Calculated results with some random noise added

Ag [Fm-3m], interstitial H, fcc by approximate r2SCAN -> rate-limiting migration barrier (in all three dimensions) 0.41 eV
Si3N4 [P63/m], Ga(i)(+1), β-phase by approximate r2SCAN -> migration enthalpy (along [0 0 1]) 0.35 eV
germanium, Ge-site Se with an adjacent Ge vacancy with charge -2 by approximate r2SCAN -> migration barrier (in all three dimensions) 0.94 eV
cuprite Cu2O, +1 state of Fe(i), unpaired electrons: 3 by approximate r2SCAN (remark: The search reached its limit of time before it had tried every likely hop, so a lower path is likelier than usual; The lowest form's or the saddle's largest moves, in the smaller cell and then in HSE06, add up to over 0.8 Å, so HSE06's value is less sure) -> diffusion barrier (in all three dimensions) 0.33 eV
TiC, Pt_Ti–V_Ti complex, rock-salt by approximate r2SCAN (remark: The search reached its limit of time before it had tried every likely hop, so a lower path is likelier than usual; In r2SCAN the search met a form with two or more host atoms on other elements' sites, 3.2 eV under the path's top; The C atoms round a vacancy of Ti can bond to each other in many ways, of which a search meets only some) -> energy barrier for diffusion (excluding formation) (in all three dimensions) 5.65 eV
HfO2 [P21/c], N hopping via vacancies, monoclinic, on O's site, paired with a vacancy of O, charge +1 by approximate r2SCAN -> hopping barrier for long-range diffusion (along [1 -1 0]) 2.4 eV
bulk 2H-MoS2, interstitial Sn atom [0], unpaired electrons: 2 by approximate r2SCAN (remark: r2SCAN's barrier changed by -0.24 eV from the smaller supercell to the larger, so it may not be converged in the cell's size; In r2SCAN, at the lowest form, 2.0 electrons are in levels that lie above the host's conduction edge or under 0.15 eV below it, so they may be the host's, and the defect may not hold this charge there; In r2SCAN, at the highest saddle, 1.0 electrons are in levels that lie above the host's conduction edge or under 0.15 eV below it, so they may be the host's, and the defect may not hold this charge there; If the spin changes on the way, to 0 unpaired electrons, the barrier in r2SCAN could be as low as 0.82 eV) -> activation energy for migration (within the (0 0 1) plane) 0.84 eV
Sc2O3 [Ia-3], Co(i) in charge state +3, bixbyite by approximate r2SCAN (remark: r2SCAN's barrier changed by -0.30 eV from the smaller supercell to the larger, so it may not be converged in the cell's size; At the highest saddle the closed shell isn't the lowest electronic state; If the spin changes on the way, to 2 unpaired electrons, the barrier in r2SCAN in the smaller cell could be as low as 2.16 eV; If the spin changes on the way, to 4 unpaired electrons, the barrier in r2SCAN could be as low as 2.07 eV; If the spin changes on the way, to 4 unpaired electrons, the barrier in HSE06 could be as low as 1.94 eV) -> migration enthalpy (in all three dimensions) 3.06 eV
InGaAs2, interstitial Pt atoms in the 0 charge state, ordered zinc-blende by approximate HSE06 -> migration barrier (in all three dimensions) 0.52 eV
AlAs [F-43m], mobile interstitial Ru [0], zinc-blende, unpaired electrons: 2 by approximate r2SCAN -> energy barrier for diffusion (excluding formation) (in all three dimensions) 1.28 eV
GeO2, vacancy-mediated Zr_Ge (V_Ge partner) with charge -4, rutile by approximate HSE06 -> rate-limiting migration barrier (along [1 1 0]) 3.37 eV
GaN [P63mc], Ca migration by the interstitial mechanism, wurtzite, charge +2 by approximate r2SCAN -> migration barrier (within the (0 0 1) plane) 1.1 eV
GaP [F-43m], Mn migration by the interstitial mechanism, zinc-blende, charge 0, unpaired electrons: 3 by approximate r2SCAN -> long-range migration barrier (in all three dimensions) 1.14 eV
YOF, In in interstitial configuration in charge state +3, rhombohedral by approximate HSE06 (remark: r2SCAN's barrier changed by +0.36 eV from the smaller supercell to the larger, so it may not be converged in the cell's size; In r2SCAN the search met a form with two or more host atoms on other elements' sites, 3.2 eV under the path's top; The lowest form's or the saddle's largest moves, in the smaller cell and then in HSE06, add up to over 0.8 Å, so HSE06's value is less sure) -> migration barrier (within the (0 0 1) plane) 3.79 eV
GaAs [F-43m], Sn migration by the interstitial mechanism, zinc-blende, charge 0 by approximate r2SCAN (remark: The lowest form's or the saddle's largest moves, in the smaller cell and then in HSE06, add up to over 0.8 Å, so HSE06's value is less sure) -> kinetic barrier to long-range diffusion (in all three dimensions) 1.12 eV
InP, interstitially diffusing Sn carrying total charge 0, zinc-blende by approximate r2SCAN -> rate-limiting migration barrier (in all three dimensions) 0.96 eV
CdTe, Na substituting Cd and migrating via a Cd vacancy with charge -3, zinc-blende by approximate HSE06 (remark: The guest and the vacancy have formal charges of one sign, so they may repel, and be kept together only by the definition; In r2SCAN a form with the empty site further from the guest, or the host further rearranged, lies up to 0.2 eV below the lowest compact form) -> migration enthalpy (in all three dimensions) 0.92 eV
SiO2 [P3221], Cu_int [+1], α-quartz by approximate HSE06 -> diffusion barrier (along [0 0 1]) 0.14 eV
Al2O3, Ca interstitial in charge state +2, θ-phase by approximate HSE06 -> kinetic barrier to long-range diffusion (along [0 1 0]) 0.8 eV
Au [Fm-3m], O atom at an interstitial site, fcc by approximate r2SCAN -> migration barrier (in all three dimensions) 0.24 eV
bulk 2H-WS2, P in interstitial configuration with charge -1 by approximate r2SCAN -> rate-limiting migration barrier (within the (0 0 1) plane) 2.07 eV
rutile SnO2, Mo interstitial in the +3 charge state, unpaired electrons: 3 by approximate HSE06 (remark: At the lowest form or the saddle a carrier is only weakly bound, and spreads over much of the supercell; If the spin changes on the way, to 1 unpaired electrons, the barrier in r2SCAN could be as low as 1.38 eV; If the spin changes on the way, to 1 unpaired electrons, the barrier in HSE06 could be as low as 1.51 eV) -> migration barrier (along [1 0 0]) 1.86 eV
bixbyite In2O3, +2 state of Ni on interstitial sites, unpaired electrons: 2 by approximate r2SCAN -> energy barrier for diffusion (excluding formation) (in all three dimensions) 1.23 eV
ZnO, mobile interstitial Pt, q = 0, wurtzite by approximate r2SCAN -> migration barrier (within the (0 0 1) plane) 1.4 eV